This document contains no calculations or measurements, only machine-learned estimates of what each named method would give. Some random noise has been added.

Surrogate HSE06 predicts the neutral-pair binding energy (positive when the pair is more stable than its separate neutral parts) for Se at a site normally held by O and one C atom in place of a host Sn atom in adjacent positions in the SnO2 (P42/mnm) lattice to be 2.1 eV.
The surrogate HSE06 result for the pair binding energy of HfSiO4 (I41/amd) containing Cl substituting for O and the Hf vacancy as nearest neighbours (remark: all defects neutral) is 7.8 eV.
When the first-neighbour pair formed by substitutional Si on the N site and a single Cl interstitial in wurtzite GaN is treated with surrogate HSE06, the pair dissociation energy (energy needed to split the neutral pair into isolated neutral defects) is 2.8 eV.
Density functional theory with surrogate HSE06 puts the neutral-state binding energy for the nearest-neighbour pair of W on a host lattice site and Mn at an interstitial site in diamond at 5.0 eV.
Surrogate HSE06 | the Cu-on-N substitution as a nearest neighbour of the S_i defect in Si2N2O (Cmc21) | neutral binding energy (referenced to the two isolated neutral defects, positive if pairing is favoured) | about 4.4 eV
Question: For a single Al adatom next to a single Si atom replacing Se in monolayer WSe2, what is the binding energy (neutral pair relative to its separate neutral parts, positive if bound) in surrogate HSE06? Answer: about 2.77 eV.
The surrogate HSE06 value of the binding energy (cost of moving the two defects far apart, all species neutral) for Ga at a site normally held by Ge next to the B_Ge substitutional defect in GeO2 (P42/mnm) is 0.14 eV.
Result for the first-neighbour pair formed by Zn at a site normally held by Si and one B atom in place of a host Si atom in β-Si3N4, surrogate HSE06 level, pair binding strength (energy by which the neutral pair lies below its separate neutral constituents): about 1.09 eV.
Surrogate HSE06 | the 1NN complex of the Cu interstitial with the Au_i defect in SnO2 | neutral-pair binding energy | about 1.3 eV
Checked the surrogate HSE06 binding energy (neutral pair relative to its separate neutral parts, positive if bound) for a defect pair in GaSb with Cr at an interstitial site next to one Li atom in place of a host Ga atom and got 1.70 eV.
Our surrogate HSE06 estimate of the neutral-pair binding energy (positive when the pair is more stable than its separate neutral parts) for a complex of the S_i defect and Ga on the Sn sublattice at nearest-neighbour separation in rutile SnO2 is 2.6 eV.
Note that the surrogate HSE06 binding energy (cost of moving the two defects far apart, all species neutral) for a complex of P substituting for Mo and H occupying one S site at nearest-neighbour separation in monolayer MoS2 is about 1.58 eV.
The table lists the surrogate HSE06 binding energy (energy released when two neutral defects form a neutral pair) for one O atom in an interstitial position next to Mn at an interstitial site in SrTiO3 (I4/mcm) as 3.79 eV.
Note on one C atom in place of a host Ge atom immediately neighbouring S at an interstitial site in GeO2 (P42/mnm): pair binding energy (energy of the isolated neutral defects minus that of the neutral pair) with surrogate HSE06 is 3.64 eV.
With exchange and correlation described by surrogate HSE06, the pair binding energy for the nearest-neighbour pair of a substitutional Cl atom and substitutional Al on the C site in C (Fd-3m) (remark: all defects neutral) is 6.35 eV.
